Surrogate-model predictions

Formula	Theory	Remark	Result
F-43m BeTe(111)A on P4/mmm K2PdCl4(100)	ML-predicted r2SCAN+rVV10	-	separation work 0.2 J m⁻²
Cmcm TiSi2(001) on P63/mmc Tm(10-10)	ML-predicted r2SCAN+rVV10	-	separation work 2.9 J m⁻²
Li(110)/IrO2(110) interface	ML-predicted r2SCAN+rVV10	-	separation work 3.6 J m⁻²
WB(001)/Y2Ge2O7(001) interface	ML-predicted r2SCAN+rVV10	this method failed a lab check: work of separation	separation work 1.3 J m⁻²
W2B(101)/Y4C5(110) interface	ML-predicted r2SCAN+rVV10	-	separation work 3.1 J m⁻²
I41/amd Sn(110) on I4/mmm La2O2Te(103)	ML-predicted r2SCAN+rVV10	this method failed a lab check: work of separation	separation work 0.6 J m⁻²
LaRh(010)/MoSi2(110) interface	ML-predicted r2SCAN+rVV10	-	separation work 2.5 J m⁻²
Sb(01-15)/TaGe2(0001) interface	ML-predicted r2SCAN+rVV10	-	separation work 1.3 J m⁻²
Pm-3n V3Sn(110) on Fm-3m CaO(100)	ML-predicted r2SCAN+rVV10	this method failed a lab check: work of separation	separation work 1.9 J m⁻²
LiZn(111)/HoHg(110) interface	ML-predicted r2SCAN+rVV10	-	separation work 1.6 J m⁻²
Cmcm NiB(111) on P63/mcm Hf5Ge3(0001)	ML-predicted r2SCAN+rVV10	-	separation work 3.2 J m⁻²
C2/m CuAl(001) on P-6m2 WC(10-10)	ML-predicted r2SCAN+rVV10	-	separation work 3.6 J m⁻²
Pm-3m TbMg(100) on P21/c La2Si2O7(011)	ML-predicted r2SCAN+rVV10	this method failed a lab check: work of separation	separation work 1.8 J m⁻²
Cmcm Zr3AlN(021) on P41212 SiO2(001)	ML-predicted r2SCAN+rVV10	this method failed a lab check: work of separation	separation work 2.7 J m⁻²
Bi(0001)/ZrSe3(001) interface	ML-predicted r2SCAN+rVV10	this method failed a lab check: work of separation	separation work 0.4 J m⁻²
Sn(100)/Zr2Si(101) interface	ML-predicted r2SCAN+rVV10	-	separation work 2.5 J m⁻²
Pd2Ge(10-10)/ZrPtGe(100) interface	ML-predicted r2SCAN+rVV10	-	separation work 3.8 J m⁻²
AuSn(10-11)/V(110) interface	ML-predicted r2SCAN+rVV10	-	separation work 3.1 J m⁻²
film of La(111) on Sc2Si2O7(110)	ML-predicted r2SCAN+rVV10	this method failed a lab check: a work of adhesion's change between two substrates	ideal work of separation (W_sep) 1.2 J m⁻²
GaAs(110)/Sr2ZnN2(001) interface	ML-predicted r2SCAN+rVV10	-	separation work 0.5 J m⁻²
K3Sb(0001)/TiS2(0001) interface	ML-predicted r2SCAN+rVV10	-	separation work 0.8 J m⁻²
Cmcm TiSi2(010) on P6/mmm TiB2(10-12)	ML-predicted r2SCAN+rVV10	-	separation work 3.6 J m⁻²
SmRh(110)/Sr2GeSe4(100) interface	ML-predicted r2SCAN+rVV10	this method failed a lab check: work of separation	separation work 1.3 J m⁻²
P6/mmm YB2(10-11) on I4/mcm Fe2B(101)	ML-predicted r2SCAN+rVV10	-	separation work 2.9 J m⁻²